Estimates, from a fitted model

# ML-estimated thermal conductivity [W/(cm K)]; ML-estimated enthalpy of formation [eV/atom]; ML-estimated T_m [K]; ML-estimated Debye temperature [K]; ML-estimated shear modulus μ [GPa]
R-3 TbI1.8Br1.2, 0.0087, -1.82, 1100, 121, 7.9
P63/m Zr2Co12Sb7, 0.0214, -0.29, 1500, 338, 66
K2Li2IrO4, 0.0217, -1.62, 1100, 314, 23.6
GaGeTe3, 0.0104, -0.27, 840, 181, 15.9
Cm Ca4LuB3O10, 0.0259, -3.29, 1800, 495, 46.4
LaTbO3, 0.0217, -3.81, 2500, 399, 67
Li2HoScF8, 0.0381, -3.98, 1100, 419, 35.4
P4/nmm LaScSe2O, 0.0186, -2.73, 1800, 277, 37.1
R-3m NdKO2, 0.0405, -2.93, 2100, 369, 44.9
R-3m ErBrO, 0.0419, -3.29, 1700, 227, 26.3
La6Al2FeAgS14, 0.0122, -1.95, 1600, 278, 27.6
Rb3Bi2I6Cl3, 0.00236, -1.15, 800, 122, 6.9
Mg0.31Zn0.69Se, 0.0421, -1.06, 1600, 264, 23.4
In6SnTe10, 0.0065, -0.39, 930, 156, 12.6
EuSc2O4, 0.0354, -3.76, 2300, 514, 82
Sc4SnTe4, 0.0164, -1.27, 1800, 249, 31.2
Ba2SrSO6, 0.0159, -2.79, 1900, 343, 37.1
C2/m MnRh2S4, 0.0485, -0.67, 1500, 309, 37.5
Al3Zn6As7, 0.0257, -0.37, 1300, 307, 38.7
Si3As4Pt, 0.065, -0.28, 1200, 351, 51
TlFeSb2, 0.0461, -0.04, 890, 190, 25.8
In0.698Pd0.892Pt0.0123Au0.3977, 0.336, -0.51, 1200, 211, 36.4
Hf0.9Zr0.1O2, 0.0499, -3.89, 2700, 482, 104
Li2Se2O3, 0.0201, -1.34, 770, 277, 16.0
MnSb2, 0.094, -0.13, 990, 246, 32.8
DyMg(CSe3)2, 0.0161, -0.64, 1000, 206, 15.9
Cl2S, 0.0197, -0.26, 290, 153, 5.1
Pt3S4, 0.189, -0.37, 1400, 257, 40.3
Fddd Zn2Au, 0.77, -0.21, 880, 226, 30.3
Sr2NdSbO6, 0.0221, -2.96, 2400, 437, 65
LiY0.9Lu0.1F4, 0.0490, -4.06, 1100, 418, 35.3
RbAg2Br3, 0.00239, -1.00, 620, 115, 5.9